A fitted model's guesses for possibly hypothetical materials:

When a P antisite on the In site (PIn) in GaIn₃P₄ (P4̄3m) is calculated with ML-r2SCAN with HSE06 band edges (remark: further charges may be stable), the transition level above valence band (0/-1) is 1.7 eV.

When a neutral vacant Fe site (VFe) in FeNi₃ (Pm3̄m) (Fe-rich) is calculated with ML-DFT-r2SCAN, the formation energy is 2.1 eV.